Q: What does ML-DFT-r2SCAN give for Bi as a dilute alloying solute in tetragonal tin (I4_1/amd, #141)?
A: The solution energy relative to the elemental solute is 0.2 eV.